According to ML-r²SCAN+rVV10, hexagonal Rh₂AsSb₂ [P6₃/mmc] has a universal anisotropy index A^U of 0.4. According to ML-DFT-r2SCAN, cubic RhAlSc₂O₆ [Fm-3m] has a universal anisotropy index A^U of 0.9.